Approximate values from a learned model for materials that may not exist

We ran ML-r2SCAN+rVV10 on a-Si34Te40Zn26 (remark: a learned potential made the glass) and found that its mass density (ρ) is 4.56 g/cm3.
We ran ML-r2SCAN+rVV10 on half-Heusler LiZnP(110) on orthorhombic Na2S5(001) (remark: this method failed a lab check) and found that its interfacial work of separation is 0.50 J/m².
When a-S64Sb14Si13Te9 is calculated with ML-r2SCAN+D3 (remark: a learned potential made the glass), the form. energy is -0.29 eV atom⁻¹.
We ran ML-r2SCAN meta-GGA on rhombohedral Eu3O8P2 (01-12) in No. 166 and found that its ionization potential is 2.04 eV.
When SrCaSi in F-43m is calculated with ML-r2SCAN meta-GGA, the CBM effective mass is 0.46 m0.
We ran ML-r2SCAN+D3 on amorphous Ge27As14Te59 (remark: a learned potential made the glass) and found that its predicted band gap excluding tail states is 0.96 eV.
When triclinic C15H12CdN4S4 in No. 2 is calculated with ML-r2SCAN+rVV10, the rigidity modulus is 5.6 GPa.
We ran ML-r2SCAN+rVV10 on monoclinic ordered AgBTe1.5S0.5 (100) in No. 5 and found that its E_surf is 0.41 J/m².